Estimates from a network trained on simulations for known or invented materials:

Calculations on the Cr_Pb defect in PbC4N6 (space group Pnma) with ML-hybrid DFT (HSE06) (remark: further charges may be stable) yield a (0/1−) acceptor level above the valence band of 3.68 eV.
Calculations on the N_O defect in Ta2O5 (space group C2/c) with ML-DD-RSH-CAM (remark: further charges may be stable) yield a (0/1−) acceptor level above the valence band of 2.77 eV.
Calculations on the C_Bi defect in BiB3O6 (space group P21/c) with ML-DD-RSH-CAM (remark: further charges may be stable) yield a (0/1−) acceptor level above the valence band of 3.57 eV.
With ML-hybrid DFT (HSE06), we obtain for the Br_Se defect in CsAs2Se3 (space group Pnma) (remark: further charges may be stable) a (0/1−) acceptor level above the valence band of 1.38 eV.